Output of a DFT surrogate for known or invented materials (not calculations)

[ML-r2SCAN+rVV10] Rb2PbPaSe4 [P2/m]: estimated band gap Eg = 0.78 eV
[ML-r2SCAN+rVV10] amorphous C50Y50 oxide (remark: a learned potential made the glass): elastic modulus = 84 GPa